Approximate values from a learned model for possibly hypothetical materials (not first-principles results):

Sc4PIr3 in I4/mmm by ML-DFT (r2SCAN) => highest plasma frequency 3.55 eV
monoclinic Ni12PB5 in P2_1/m by ML-DFT (r2SCAN) => highest plasma frequency 3.04 eV
orthorhombic PaWNi6 in Pmm2 by ML-DFT (r2SCAN) => highest plasma frequency 3.73 eV
hexagonal Ti3Co2Pd3 in P-62m by ML-DFT (r2SCAN) => highest plasma frequency 3.24 eV
trigonal SrPtMnO6 in P312 by ML-DFT (r2SCAN) => highest plasma frequency 0.59 eV
tetragonal Pt2AuSn in P4/mmm by ML-DFT (r2SCAN) => highest plasma frequency 6.00 eV
LaYLu2S4 in P2/m by ML-DFT (r2SCAN) => highest plasma frequency 5.96 eV
tetragonal Ru5Al4Si in P4/mmm by ML-DFT (r2SCAN) => highest plasma frequency 7.24 eV
orthorhombic Ba2Mn2Pd in Immm by ML-DFT (r2SCAN) => highest plasma frequency 2.48 eV
orthorhombic Ti8In2Ag2C in Ibam by ML-DFT (r2SCAN) => highest plasma frequency 1.89 eV
monoclinic VFe2Ni6 in C2/m by ML-DFT (r2SCAN) => highest plasma frequency 4.14 eV
monoclinic Y2Mg26Si3Pd in Pm by ML-DFT (r2SCAN) => highest plasma frequency 3.36 eV
ScHfV6 in P4/mmm by ML-DFT (r2SCAN) => highest plasma frequency 2.80 eV
orthorhombic Fe3Ni in Immm by ML-DFT (r2SCAN) => highest plasma frequency 7.11 eV
tetragonal Sr3Ca2Zr2As2F15 in I4mm by ML-DFT (r2SCAN) => highest plasma frequency 1.96 eV
Ag6Ga5Sn in Immm by ML-DFT (r2SCAN) => highest plasma frequency 8.18 eV
Sr3Pd2Ge3 in C2/m by ML-DFT (r2SCAN) => highest plasma frequency 4.35 eV
orthorhombic YTi3Be2C8 in Ima2 by ML-DFT (r2SCAN) => highest plasma frequency 3.50 eV
hexagonal YScCu in P-62m by ML-DFT (r2SCAN) => highest plasma frequency 2.95 eV
tetragonal YSc2In in P4/mmm by ML-DFT (r2SCAN) => highest plasma frequency 2.88 eV
orthorhombic Nb3Ni2Ir in Cmmm by ML-DFT (r2SCAN) => highest plasma frequency 5.85 eV
orthorhombic Co3Cu5Pt4W3 in Pmmm by ML-DFT (r2SCAN) => highest plasma frequency 4.07 eV
Pt2IrSe6 in C2/m by ML-r2SCAN+rVV10 => highest plasma frequency 2.92 eV
orthorhombic Sr4PtSn8 in Pmm2 by ML-DFT (r2SCAN) => highest plasma frequency 4.62 eV